Estimated by a model fitted to DFT

We ran estimated HSE06 on Cu on the Hf site next to Zr substituting for Hf in m-HfO2 and found that its binding energy in the neutral charge state is 0.09 eV.

We ran surrogate HSE06 on interstitial Fe paired with Li substituting for Al at nearest-neighbour distance in wurtzite AlN (P63mc) and found that its binding energy of the -2 complex is 0.59 eV.